InSb (F-43m), H(i) | ML-r2SCAN+rVV10 with HSE06 band edges (remark: further charges may be stable) | (1+/0) donor level below the conduction band 0.0 eV
EuBi2S4 (Pnma), O(Bi) | ML-r2SCAN+rVV10 with HSE06 band edges (remark: further charges may be stable) | (1+/0) donor level below the conduction band 0.8 eV
Y2Mo3O12 (Pba2), H(i) | ML-HSE (remark: further charges may be stable) | (1+/0) donor level below the conduction band 1.0 eV
CaSiN2 (Pna21), interstitial N | ML-HSE (remark: further charges may be stable) | (1+/0) donor level below the conduction band 3.8 eV
La2CdO4 (Fd-3m), Cu(La) | ML-HSE (remark: further charges may be stable) | (1+/0) donor level below the conduction band 2.8 eV
CuAu-ordered CuAlS2, Fe(Cu) | ML-r2SCAN with HSE06 band edges (remark: further charges may be stable) | (1+/0) donor level below the conduction band 1.2 eV
Lu2WO6 (P2_12_12_1), F(O) | ML-r2SCAN with HSE06 band edges (remark: further charges may be stable) | (1+/0) donor level below the conduction band 1.0 eV
ordered AgAlTe0.5Se1.5 (C2), Sr(Ag) | ML-r2SCAN+rVV10 with HSE06 band edges (remark: further charges may be stable) | (1+/0) donor level below the conduction band 0.0 eV
InGa2Sb3 (Cc), Mg on In's site | ML-HSE (remark: further charges may be stable) | (1+/0) donor level below the conduction band 0.9 eV
LiTa3O6(SeO3)2 (P-3m1), O(i) | ML-HSE (remark: further charges may be stable) | (1+/0) donor level below the conduction band 2.5 eV
MgIn2GeN4 (I-42m), Sb on Ge's site | ML-HSE (remark: further charges may be stable) | (1+/0) donor level below the conduction band 0.0 eV
Ag2ZnGeS4 (I-4), V(Ag) | ML-HSE (remark: further charges may be stable) | (1+/0) donor level below the conduction band 2.2 eV
ordered Mg0.4Cd0.6Se (I-4m2), Cr(Cd) | ML-r2SCAN+rVV10 with HSE06 band edges (remark: further charges may be stable) | (1+/0) donor level below the conduction band 1.6 eV
BiNO4 (Pbcn), H(i) | ML-r2SCAN with HSE06 band edges (remark: further charges may be stable) | (1+/0) donor level below the conduction band 1.4 eV
LuAuO2 (R-3m), S(O) | ML-r2SCAN with HSE06 band edges (remark: further charges may be stable) | (1+/0) donor level below the conduction band 3.2 eV
MgSe (Fm-3m), H(Se) | ML-r2SCAN with HSE06 band edges (remark: further charges may be stable) | (1+/0) donor level below the conduction band 0.9 eV
H6NBr3 (Ibca), Br(i) | ML-r2SCAN with HSE06 band edges (remark: further charges may be stable) | (1+/0) donor level below the conduction band 2.8 eV
HgTe (P6_3mc), Hg(i) | ML-HSE (remark: further charges may be stable) | (1+/0) donor level below the conduction band 0.0 eV
K2PtCl6 (Fm-3m), V(Cl) | ML-HSE (remark: further charges may be stable) | (1+/0) donor level below the conduction band 1.9 eV
BaSm2PdO5 (P4/mbm), Pd(Ba) | ML-r2SCAN with HSE06 band edges (remark: further charges may be stable; 4f levels left out) | (1+/0) donor level below the conduction band 3.4 eV
Bi2Te2S (R-3m), F(Te) | ML-r2SCAN+rVV10 with HSE06 band edges (remark: further charges may be stable) | (1+/0) donor level below the conduction band 0.0 eV
ZrSiO4 (I4_1/a), Hf(Zr) | ML-HSE (remark: further charges may be stable) | (1+/0) donor level below the conduction band 5.3 eV
SbOF (Pnma), Bi(O) | ML-r2SCAN+rVV10 with HSE06 band edges (remark: further charges may be stable) | (1+/0) donor level below the conduction band 2.3 eV
ordered Ba0.5Sr0.5AgTeBr (P4mm), V(Br) | ML-DD-RSH-CAM (remark: further charges may be stable) | (1+/0) donor level below the conduction band 0.9 eV
Hf7SeO16 (P21/m), interstitial O | ML-HSE (remark: further charges may be stable) | (1+/0) donor level below the conduction band 3.9 eV
MgSnO3 (R3c), interstitial H | ML-r2SCAN with HSE06 band edges (remark: further charges may be stable) | (1+/0) donor level below the conduction band 0.0 eV
HgCd2Se2S (Cmc2_1), Cr(Cd) | ML-r2SCAN+rVV10 with HSE06 band edges (remark: further charges may be stable) | (1+/0) donor level below the conduction band 0.6 eV
SiS2 (I-42d), Br(S) | ML-r2SCAN with HSE06 band edges (remark: further charges may be stable) | (1+/0) donor level below the conduction band 1.5 eV
Ca2MgO3 (P-3m1), N(O) | ML-r2SCAN with HSE06 band edges (remark: further charges may be stable) | (1+/0) donor level below the conduction band 4.5 eV
ordered K0.25Rb0.75Pt2Se0.75S2.25 (P2/c), F(Se) | ML-HSE (remark: further charges may be stable) | (1+/0) donor level below the conduction band 1.1 eV
ordered Mg0.25Hg0.25Zn0.5Se (I-42m), Ga(Zn) | ML-HSE (remark: further charges may be stable) | (1+/0) donor level below the conduction band 0.0 eV
MgNiSe2 (Pna21), Se on Ni's site | ML-r2SCAN+rVV10 with HSE06 band edges (remark: further charges may be stable) | (1+/0) donor level below the conduction band 1.7 eV